ML estimates for possibly hypothetical materials:

With ML-HSE06 hybrid DFT, we obtain for interstitial H in Zn2SnO4 in Cmmm (remark: further charges may be stable) a transition level above valence band (+1/0) of 2.46 eV.

Calculations on Sr on Ag's site in AgHg2AlS4 in I-42m with ML-HSE06 hybrid DFT (remark: further charges may be stable) yield a transition level above valence band (+1/0) of 1.55 eV.

With ML-DD-RSH-CAM, we obtain for a substitutional Nb impurity at the H site in CuAl4O8H3 in P-6m2, no. 187 (remark: further charges may be stable) a transition level above valence band (+1/0) of 3.34 eV.

With ML-HSE06 hybrid DFT, we obtain for interstitial Pd in ordered Mg0.25Hg0.75Se in P-43m, no. 215 (remark: further charges may be stable) a transition level above valence band (+1/0) of 0.58 eV.

Calculations on Te on Sb's site in GaSb in F-43m with ML-HSE06 hybrid DFT (remark: further charges may be stable) yield a transition level above valence band (+1/0) of 0.86 eV.

Calculations on F vacancy in RbNaGeF6 in P312 with ML-HSE06 hybrid DFT (remark: further charges may be stable) yield a transition level above valence band (+1/0) of 5.73 eV.

Calculations on O on P's site in Ga8As7P in F-43m with ML-HSE06 hybrid DFT (remark: further charges may be stable) yield a transition level above valence band (+1/0) of 0.81 eV.

Calculations on a Ga vacancy in RbGaAs2O7 in P-1, no. 2 with ML-DD-RSH-CAM (remark: further charges may be stable) yield a transition level above valence band (+1/0) of 2.99 eV.

With ML-HSE06 hybrid DFT, we obtain for interstitial H in BiCuPdSe3 in P212121 (remark: further charges may be stable) a transition level above valence band (+1/0) of 0.92 eV.

Calculations on a substitutional I impurity at the Se site in In3AsSe6 in P-1, no. 2 with ML-HSE06 hybrid DFT (remark: further charges may be stable) yield a transition level above valence band (+1/0) of 1.27 eV.

Calculations on S on O's site in CaP2O6 in Cc with ML-r²SCAN with HSE06 band edges (remark: further charges may be stable) yield a transition level above valence band (+1/0) of 1.58 eV.

Calculations on S on P's site in CaCuP in P63/mmc with ML-HSE06 hybrid DFT (remark: further charges may be stable) yield a transition level above valence band (+1/0) of 0.40 eV.

Calculations on the S self-interstitial in Y2MgS4 in Fd-3m, no. 227 with ML-r²SCAN+rVV10 with HSE06 band edges (remark: further charges may be stable) yield a transition level above valence band (+1/0) of 0.56 eV.

With ML-HSE06 hybrid DFT, we obtain for a substitutional Zr impurity at the Sc site in ordered Sc0.125Al0.875N in Cm, no. 8 (remark: further charges may be stable) a transition level above valence band (+1/0) of 4.52 eV.

With ML-r2SCAN meta-GGA, we obtain for interstitial Li in carborundum in P63mc, no. 186 (remark: further charges may be stable) a transition level above valence band (+1/0) of 2.90 eV.

Calculations on an O vacancy in Yb2TlV2PO12 in P21, no. 4 with ML-HSE06 hybrid DFT (remark: further charges may be stable) yield a transition level above valence band (+1/0) of 2.53 eV.